Calculated results with some random noise added

Sc2O3 (space group Ia-3), C_i in the +4 charge state, bixbyite / approximate HSE06 / migration barrier (in all three dimensions) 2.43 eV
ZrSiO4 (space group I41/amd), nickel migration by the interstitial mechanism, zircon-type, charge +2, unpaired electrons: 2 / approximate HSE06 / migration barrier (along [0 0 1]) 0.75 eV